ML estimates for known or invented materials (not calculations).

1. rhombohedral Ba$_{2}$PtAl$_{2}$ [R$\bar{3}$m], (01$\bar{1}$2) surface plane: ML-r²SCAN work function φ 2.47 eV